Estimated by a model fitted to DFT

At the ML-predicted HSE06 level, lithium in place of one hafnium atom paired with phosphorus on the oxygen site in polar orthorhombic HfO2 (remark: shallow levels aren't counted) shows a ε(0/-2) referenced to the valence band edge of 3.34 eV. According to ML-estimated r2SCAN, interstitial ruthenium diffusion in Al2O3 [R-3c] (corundum, charge +3) has a migration energy of 4.14 eV. At the ML-estimated HSE06 level, the nearest-neighbour configuration of a vacancy on the Ge sublattice and Sn at a site normally held by Ge in SiGe, ordered as zinc blende (the real alloy is random) shows a binding energy when E_F lies at the conduction band's bottom of 0.47 eV. According to ML-predicted HSE06, vanadium migration by the vacancy mechanism in Ge [Fd-3m] (diamond-cubic, on Ge's site, paired with a vacancy of Ge, charge 0) has a migration barrier of 1.44 eV. According to ML-predicted HSE06, Zn replacing an Al atom beside Cu replacing an Al atom in zinc-blende AlAs [F-43m] has a binding energy of the complex formed via Cu_Al(-1) + Zn_Al(-1) → Cu_Al–Zn_Al(-2) of -0.25 eV. According to ML-HSE06, a single Ta atom replacing La and substitutional Zr on the La site side by side in rhombohedral LaAlO3 [R-3c] (remark: shallow levels aren't counted) has a ε(+3/+2) measured down from the conduction band edge of 1.38 eV. At the ML-HSE06 level, the nearest-neighbour configuration of the Co interstitial and a single Mn interstitial in diamond cubic Si shows a binding energy (Fermi level at the conduction band's bottom) of 0.75 eV. According to ML-estimated HSE06, K on W's site next to a vacancy of W in 2H-WSe2 has a binding energy (positive if they attract) (K_W(-1) + v_W(0) → K_W–v_W(-1)) of 3.12 eV. At the ML-estimated r2SCAN level, Nb on the Zr site paired with a Zr vacancy carrying total charge -3 in tetragonal ZrO2 shows a hopping barrier for long-range diffusion of 3.42 eV. At the ML-HSE06 level, the +2 state of Sr interstitial in GaN (wurtzite) shows a migration energy of 1.1 eV. According to ML-predicted HSE06, the Sc_Zn-H_i complex in zinc-blende ZnSe (remark: shallow levels aren't counted) has a thermodynamic charge transition level (+2/0) from the valence band of 1.15 eV. According to ML-estimated HSE06, Hf on Ti's site next to Mg on Ti's site in rutile TiO2 has an association energy for Hf_Ti(0) + Mg_Ti(-2) → Hf_Ti–Mg_Ti(-2) of -0.05 eV. At the ML-estimated DFT-HSE06 level, vanadium migration by the interstitial mechanism in YOF [R-3m] (rhombohedral, charge +2) shows a migration barrier of 2.09 eV. According to estimated r2SCAN, Sb(Ta) diffusing via V(Ta) in Ta (bcc) has a rate-limiting migration barrier of 1.01 eV. At the ML-predicted HSE06 level, the first-neighbour pair formed by O substituting for S and Te on the S sublattice in bulk 2H-MoS2 shows a binding energy of the neutral pair of 0.15 eV. At the ML-HSE06 level, the Mg_Si-Co_i complex in Si2N2O [Cmc21] shows a pair binding energy for a Fermi level at the valence band's top of 0.97 eV. At the estimated HSE06 level, a nearest-neighbor pair of arsenic substituting for oxygen and an Al_Ga substitution in monoclinic Ga2O3 (remark: shallow levels aren't counted) shows a E(+1/0) − E_VBM of 2.44 eV. At the surrogate HSE06 level, one Na atom in place of a host Si atom and the Nb-on-Si substitution side by side in beta-Si3N4 (remark: shallow levels aren't counted) shows a ε(-1/-2) referenced to the valence band edge of 2.01 eV. According to ML-estimated HSE06, a Mo_Be substitution paired with interstitial F in wurtzite BeO (remark: shallow levels aren't counted) has a transition level above valence band (-2/-3) of 8.56 eV. At the estimated HSE06 level, the first-neighbour pair formed by the Hf_Ga substitutional defect and Ge substituting for Ga in crystalline InGaZnO4, with Ga and Zn ordered in rows shows a binding energy of the complex formed via Ge_Ga(+1) + Hf_Ga(+1) → Ge_Ga–Hf_Ga(+2) of -0.24 eV. At the ML-HSE06 level, the B_Ga-Hf_Ga pair in zinc-blende GaAs shows a binding energy, neutral complex from neutral partners of 0.03 eV. According to ML-predicted HSE06, Sr at a Sn site beside a Ba atom occupying a Sn site in cassiterite (SnO2) has a stabilization energy of the pair in Ba_Sn(0) + Sr_Sn(0) → Ba_Sn–Sr_Sn(0) of 2.09 eV. According to surrogate HSE06, Zr on the La site beside Mg replacing a La atom in hexagonal La2O3 [P-3m1] (remark: shallow levels aren't counted) has a transition level above valence band (+2/0) of 0.74 eV. At the surrogate HSE06 level, Hf on the Zr sublattice adjacent to Na on the Hf sublattice in Hf0.5Zr0.5O2 in hafnia's polar orthorhombic form, with Hf and Zr in alternate (001) planes (remark: shallow levels aren't counted) shows a transition level above valence band (0/-1) of 1.01 eV. At the surrogate HSE06 level, substitutional N on the B site and one Nb atom in place of a host B atom on neighbouring sites in BN [F-43m] shows a binding energy for E_F pinned at mid-gap of 1.52 eV. According to surrogate HSE06, substitutional Ge on the Zn sublattice next to a H atom at an interstitial site in wurtzite ZnO [P63mc] has a neutral-state association energy of 0.57 eV. According to ML-estimated r2SCAN, Hf migration by the interstitial mechanism in Y2O3 [Ia-3] (bixbyite, charge +2) has a migration barrier of 2.06 eV. At the ML-HSE06 level, the nearest-neighbour pair of W at a site normally held by Ti and the Fe-on-Ti substitution in tetragonal SrTiO3 (remark: shallow levels aren't counted) shows a +3/+2 level below the conduction band minimum of 2.65 eV. According to estimated HSE06, the 1NN complex of Pd on the C sublattice with P occupying one Si site in 4H-SiC has a defect-pair binding energy for P_Si(+1) + Pd_C(-1) → P_Si–Pd_C(0) of 1.39 eV. At the ML-predicted HSE06 level, Sr on Ca's site next to interstitial N in CaF2 [Fm-3m] shows a binding energy for E_F pinned at the conduction band's bottom of 0.2 eV. According to ML-HSE06, a nearest-neighbor pair of a C atom occupying an O site and a Be_In substitution in bixbyite In2O3 [Ia-3] (remark: shallow levels aren't counted) has a thermodynamic +5/+3 level above the valence band of 1.94 eV. At the ML-HSE06 level, interstitial W in the +1 charge state in CdTe [F-43m] (zinc-blende) shows an energy barrier for diffusion (excluding formation) of 0.89 eV.